{"formula": "(001) Ba4YCo3O12 surface", "sg": "C2/m", "xc": "ML-DFT-r2SCAN", "surface energy [J/m2]": 0.89}